A fitted model's guesses for known or invented materials (not calculations)

Calculations on LiN3·H2O (P6_3/mcm) with ML-r²SCAN yield an electron effective mass of 1.5 mₑ.
With ML-r2SCAN+rVV10, we obtain for AgCs5I4 (P4/m) an electron effective mass of 0.7 mₑ.